Rough figures, taken from calculations and perturbed at random

compound; space group; case; functional; remark; result
BAs; F-43m; Br interstitial in the -1 charge state, zinc-blende; approximate r2SCAN; -; diffusion barrier (in all three dimensions) 1.37 eV
SnO2; P42/mnm; Fe migration by the interstitial mechanism, rutile, charge +2, unpaired electrons: 4; approximate HSE06; In r2SCAN, at the highest saddle, a mostly filled level lies 0.29 eV above the host's conduction edge, so with that method's gap the defect may not hold this charge there; migration enthalpy (along [0 0 1]) 0.73 eV